Estimates for ideal, clean interfaces

crystal & functional & remark & W_sep [J/m^2] \\
\hline
cubic LuPd(100) with a cubic FeRh(100) overlayer & ML-estimated r2SCAN+rVV10 & - & 3.79 \\
P4/mmm FePt(101) on Pm-3m Ti3AlC(100) & ML-estimated r2SCAN+rVV10 & - & 3.69 \\
trigonal BaMg2As2(10-11) with a hexagonal Tm(10-10) overlayer & ML-estimated r2SCAN+rVV10 & this method failed a lab check: work of separation & 1.36 \\
B2 VTc(110) with a β-Mo2N(101) overlayer & ML-estimated r2SCAN+rVV10 & - & 5.43 \\
NaCl-type NdS(100) with a rock-salt PaAs(100) overlayer & ML-estimated r2SCAN+rVV10 & - & 2.03 \\
orthorhombic Ca2SiO4(110) with a monoclinic Pt3Si(11-1) overlayer & ML-estimated r2SCAN+rVV10 & this method failed a lab check: work of separation & 0.65 \\
tetragonal ZnSnP2(100) with a tetragonal TiAl(110) overlayer & ML-estimated r2SCAN+rVV10 & this method failed a lab check: work of separation & 2.12 \\
orthorhombic GeSe(100) with a fcc Rh(110) overlayer & ML-estimated r2SCAN+rVV10 & this method failed a lab check: work of separation & 3.01 \\
cubic InP(110) with an orthorhombic TaNi3(010) overlayer & ML-estimated r2SCAN+rVV10 & this method failed a lab check: work of separation & 3.21 \\
tetragonal Cu2CdSnS4(001) with a tetragonal Mo2B(001) overlayer & ML-estimated r2SCAN+rVV10 & this method failed a lab check: work of separation & 3.19 \\
orthorhombic Zr2Se(010) with a tetragonal Hf2Ge(211) overlayer & ML-estimated r2SCAN+rVV10 & - & 3.06 \\
cubic BaO(100) with a monoclinic CuAl(001) overlayer & ML-estimated r2SCAN+rVV10 & this method failed a lab check: work of separation & 1.3 \\
orthorhombic Ir2Si(001) with a CsCl-type NdZn(100) overlayer & ML-estimated r2SCAN+rVV10 & - & 3.89 \\
hexagonal Ta2AlC(0001) with a hexagonal SrPd5(0001) overlayer & ML-estimated r2SCAN+rVV10 & - & 5.63 \\
Pm-3m TiRu(111) on P213 RhSi(111) & ML-estimated r2SCAN+rVV10 & - & 4.77 \\
orthorhombic K2Se3(100) with an α-Ga(111) overlayer & ML-estimated r2SCAN+rVV10 & this method failed a lab check: work of separation & 0.94 \\